Estimated by a model fitted to DFT

Ni₃Si(110) (Pm-3m)/Pt(111) (Fm-3m) stack by ML-estimated r²SCAN+rVV10 → ideal work of separation (W_sep) 4.53 J/m2